Surrogate-model predictions

{"compound": "molybdenum disilicide-structured MoSi2(001)/Zr(0001) interface", "method": "surrogate r2SCAN+rVV10", "remark": "this method has passed no lab check, and failed one on pairs that react", "work of separation [J/m²]": 4.22}